# Output of a DFT surrogate for known or invented materials (not simulated directly)

Task: estimate the ML-r²SCAN result for MoZn4Zr5 [P4/mmm].
Answer: Im(ε) at 633 nm 22

Task: estimate the ML-r²SCAN result for Au27Ni34V3Zr10 [P4/mmm].
Answer: Im(ε) at 633 nm 28

Q: What does ML-r²SCAN give for Ag4RhZr [Cmcm]?
A: The Im(ε) at 633 nm is 24.

Task: estimate the ML-r²SCAN result for CoIr3Rh [C2/m].
Answer: Im(ε) at 633 nm 39

Q: What does ML-r²SCAN give for Ga2NiRu [P4/mmm]?
A: The Im(ε) at 633 nm is 18.

Task: estimate the ML-r²SCAN result for Al4Cu12Ir3Nb9Sn4 [P3m1].
Answer: Im(ε) at 633 nm 28

Task: estimate the ML-r²SCAN result for Ba3Au2Sn9 [Immm].
Answer: Im(ε) at 633 nm 22

Q: What does ML-r²SCAN give for Nb6NiSn2 [P-62m]?
A: The Im(ε) at 633 nm is 24.